Predictions of a model fitted to DFT:

[ML-r2SCAN] ordered TlAg3Te0.25S1.75 (space group P-1), at 300 kelvin: lattice contribution to thermal conductivity in the isotopically pure limit = 0.279 W m-1 K-1
[ML-r²SCAN with HSE06's shift] amorphous Ge28Sn5Se67 (remark: a learned potential made the glass; this method failed a lab check): predicted E_Tauc = 1.47 eV